# A fitted model's guesses for real and hypothetical materials

Calculations on ZrMn8Nb4Ru3 (space group I4/mmm) with ML-DFT (r2SCAN) yield a C11 of 244 GPa.